Within ML-RPBE, the (102) face of niobium molybdenum nitride Nb3MoN6 in P21/m, no. 11 is found to have a RPBE ΔE_ads(*N) of 0.60 eV.
Within ML-r2SCAN, the hafnium titanium aluminum nitride Hf3Ti11Al3N15 in Pm, no. 6 is found to have an electrical resistivity at 300 K of 50 uOhm cm.
Within ML-r2SCAN, a HfRu contact on β-Ga2O3(010) is found to have an interface energy of -0.47 J/m2.
Within ML-r²SCAN+rVV10 with HSE06 band edges, RuB2(110) on LaN(100) (remark: this method failed a lab check) is found to have an n-type SBH of -0.21 eV.